Learned estimates of DFT results (not simulated directly):

ML-r²SCAN+rVV10 gives monolayer SnS2 on Zr(0001) a unrelaxed work of separation of 8.72 J/m².

ML-r²SCAN+rVV10 predicts that Pd (111)/1L-BiOCl has a unrelaxed work of separation of 0.61 J/m².